To the reader: each result here is what a machine-learned model estimates the named functional would give, not a calculation or measurement. Some random noise has been added.

Within ML-r2SCAN+rVV10, the interfacial work of separation for Ni(111) in contact with MgGa2O4(001) (spinel structure) across an interface containing an amount of Cl equivalent to 0.61 ML (remark: this method failed a lab check: a work of adhesion's change between two substrates) comes to 0.4 J/m2.
System: zinc-blende ZnTe containing the Hf interstitial and one Cr atom in place of a host Zn atom as nearest neighbours; functional: ML-HSE06; pair stabilization energy (energy saved by combining two neutral defects into a neutral complex): 1.8 eV.
For reference, the ML-r2SCAN film-substrate work of separation (including relaxation, with the impurity remaining on the surface where it is more stable) for a layer of TiN(001) on a substrate of TiO2(100) (rutile structure) with H at 13.6 atoms per nm² sandwiched between them (remark: not checked against measurements) is 0.0 J/m².
The interfacial segregation energy for one S atom in place of a host Si atom at the Sc5Sn3/Si(001) interface (remark: an idealized interface), according to ML-r2SCAN, is -3.9 eV.
